This document contains no calculations or measurements, only machine-learned estimates of what each named method would give. Some random noise has been added.

Within ML-HSE06, the neutral-pair binding energy (positive when the pair is more stable than its separate neutral parts) for one Fe atom in place of a host W atom paired with Se at a site normally held by S at nearest-neighbour distance in WS2 (P63/mmc) comes to about 0.3 eV.
According to ML-HSE06, the complex binding energy (sum of the two neutral formation energies minus that of the neutral pair) for ZnO (P63mc) with one B atom in an interstitial position sitting right next to an interstitial Ta atom equals 1.3 eV.
Using ML-r2SCAN, we find that the dopant segregation energy (best interface site relative to the semiconductor interior, negative if the interface is preferred) for amorphous Si0.6Ca0.4O1.16N0.29 on SiGe(001) with an extra S atom between lattice sites at the interface (remark: an idealized interface; a learned potential made the glass) is -0.7 eV.
System: the C_Te substitutional defect next to the Li interstitial in zinc-blende ZnTe; functional: ML-HSE06; binding energy (cost of moving the two defects far apart, all species neutral): 2.3 eV.
ML-r2SCAN interfacial dopant segregation energy for substitutional Se on the Si site at the boundary between Si(001) and a film of K (remark: an idealized interface): -2.6 eV.
For the Au_i defect as a nearest neighbour of Li at an interstitial site in silicon, we find the ML-HSE06 neutral-state binding energy to be 0.75 eV.
Next is orthorhombic Si2N2O containing the Cr interstitial and the Co_i defect as nearest neighbours, where ML-HSE06 puts the neutral-state binding energy at 2.33 eV.
